Learned estimates of DFT results for known or invented materials:

At the ML-r2SCAN, quasi-harmonic to first order level, Na7Sr8Mg9 (space group P-3m1) shows a r²SCAN orientation-averaged coefficient of linear thermal expansion at 300 K of 27.3 ×10⁻⁶ K⁻¹.
At the ML-r2SCAN and PBEsol+U level, Ba3V2O3P4 (space group No. 173) shows an electronic dielectric constant of 9.3.